(0001)-oriented RhNb3S6 surface in No. 182 by ML-r²SCAN → electron work function 4.73 eV
Tb4RhIn in F-43m, (210) surface by ML-r²SCAN → electron work function 3.24 eV
(100)-oriented Ce3MgN4 surface in No. 65 by ML-r²SCAN → electron work function 2.16 eV
(231)-oriented Mg12IrPt2 surface in No. 87 by ML-r²SCAN → electron work function 3.54 eV
Ag4Au3In in Immm, (101) surface by ML-r²SCAN → electron work function 4.47 eV
(100)-oriented hafnium phosphide surface in No. 63 by ML-GGA-PBEsol → electron work function 4.37 eV
(20-21)-oriented CaLuSnIr4 surface in No. 194 by ML-r²SCAN → electron work function 3.93 eV
(110)-oriented Y4Mg3Si2 surface in No. 10 by ML-r²SCAN → electron work function 3.34 eV
(01-12)-oriented Sr9Ga12Hg2Pd6Pt8 surface in No. 164 by ML-r²SCAN → electron work function 3.37 eV
(312)-oriented Ti2Mn4SbSi surface in No. 123 by ML-r²SCAN → electron work function 3.79 eV
(2-1-13)-oriented W3Se4 surface in No. 148 by ML-r²SCAN → electron work function 5.32 eV
(10-10)-oriented Ba2Sr2Mg2Zn15Pt surface in No. 166 by ML-r²SCAN → electron work function 2.81 eV
(01-12)-oriented CaSc2Se3 surface in No. 164 by ML-r2SCAN+rVV10 → electron work function 2.70 eV
(0001)-oriented Ta6Mn3Cu2B4 surface in No. 160 by ML-r²SCAN → electron work function 4.32 eV
(10-13)-oriented YTh2B6C3 surface in No. 191 by ML-r²SCAN → electron work function 3.11 eV
(10-10)-oriented TiReSi surface in No. 189 by ML-r²SCAN → electron work function 4.34 eV